Estimates for ideal, clean interfaces

Formula	Functional	Remark	Result
W(110) in contact with fluorite-structured NiSi2(110)	ML-r2SCAN+rVV10	this method has passed no lab check, and failed one on pairs that react	interface separation energy 4.43 J m⁻²
V2AlC(0001) deposited on ZrSi2(001)	ML-r2SCAN+rVV10	-	work of separation per unit area 4.27 J m⁻²
I4/mcm Nb5Si3(100) on Pa-3 MgTe2(100)	ML-r2SCAN+rVV10	this method failed a lab check: work of separation	work of separation per unit area 2.03 J m⁻²
Pnma Co2Si(001) on P63/mmc Cd(0001)	ML-r2SCAN+rVV10	-	work of separation per unit area 1.98 J m⁻²
Cu(111) deposited on NdAlO3(01-12)	ML-r2SCAN+rVV10	this method failed a lab check: work of separation	work of separation per unit area 1.06 J m⁻²
Pnnm Zr2Se(100) on P42/nmc HfO2(100)	ML-r2SCAN+rVV10	this method failed a lab check: work of separation	work of separation per unit area 1.41 J m⁻²
K3Sb(0001) deposited on KCl(100)	ML-r2SCAN+rVV10	-	work of separation per unit area 0.2 J m⁻²
P4/mmm CoPt(101) on I4/mcm W2B(101)	ML-r2SCAN+rVV10	-	work of separation per unit area 4.42 J m⁻²
FePt(001) deposited on Cu6Sn5(001)	ML-r2SCAN+rVV10	-	work of separation per unit area 3.4 J m⁻²
Na2Te(111) deposited on KErS2(10-14)	ML-r2SCAN+rVV10	-	work of separation per unit area 0.41 J m⁻²
P6/mmm SrPd5(10-10) on P63mc ZnO(11-20)	ML-r2SCAN+rVV10	this method failed a lab check: work of separation	work of separation per unit area 1.45 J m⁻²
Hf5Te4(110) deposited on Zr2Se(100)	ML-r2SCAN+rVV10	-	work of separation per unit area 1.24 J m⁻²
body-centered cubic W(110) deposited on AgAlSe2(101)	ML-r2SCAN+rVV10	this method failed a lab check: work of separation	work of separation per unit area 2.05 J m⁻²
NbAs(001) deposited on ScS(100)	ML-r2SCAN+rVV10	-	work of separation per unit area 2.22 J m⁻²
Ce(001) in contact with molybdenum disilicide-structured WSi2(101)	ML-r2SCAN+rVV10	this method has passed no lab check, and failed one on pairs that react	interface separation energy 3.32 J m⁻²
Rh(001) on Pd2Si(11−21) (Fe2P structure)	ML-r2SCAN+rVV10	this method has passed no lab check, and failed one on pairs that react	interface separation energy 4.01 J m⁻²
Pd2Si(11-21) deposited on V(110)	ML-r2SCAN+rVV10	-	work of separation per unit area 4.35 J m⁻²
CaPtF6(01-12) deposited on B6P(0001)	ML-r2SCAN+rVV10	-	work of separation per unit area 1.55 J m⁻²
TaN(10-10) [P-6m2] deposited on HgCdO2(010)	ML-r2SCAN+rVV10	this method failed a lab check: work of separation	work of separation per unit area 1.08 J m⁻²
CaGeN2(110) deposited on LaNbO4(22-1)	ML-r2SCAN+rVV10	-	work of separation per unit area 1.86 J m⁻²
ScGe2(010) deposited on BiO2(100)	ML-r2SCAN+rVV10	this method failed a lab check: work of separation	work of separation per unit area 4.6 J m⁻²
TiB2(10-12) deposited on CuScS2(11-20)	ML-r2SCAN+rVV10	this method failed a lab check: work of separation	work of separation per unit area 2.72 J m⁻²
Tl(0001) in contact with Re-ended rhenium diboride-structured ReB2(0001)	ML-r2SCAN+rVV10	this method has passed no lab check, and failed one on pairs that react	interface separation energy 2.12 J m⁻²
P6/mmm ThNi2(10-11) on P6422 TaSi2(10-10)	ML-r2SCAN+rVV10	-	work of separation per unit area 3.64 J m⁻²